| formula | symmetry | case | functional | remark | result |
|---|---|---|---|---|---|
| AlNiAc | P2₁3, No. 198 | - | ML-r2SCAN | - | bulk modulus K 71 GPa |
| amorphous SiO2/HfO2 with an oxide layer of 50% Cs and 50% Nb | - | - | ML-r2SCAN | a learned potential made the glass; this method failed a lab check; the HfO2 is largely crystalline | Vt shift -1.214 V |
| melt-quenched amorphous Ti₀.₅₅Al₀.₄₅O₀.₉₈₂N₀.₅₂₉ | - | - | ML-r2SCAN+rVV10 | a learned potential made the glass | Young's modulus 164 GPa |
| magnesium indium oxide (MgIn₂O₄) | Fd3̄m, No. 227 | (100)-oriented surface, from the bulk band edges | ML-HSE06 | - | valence band maximum below the vacuum level 7.07 eV |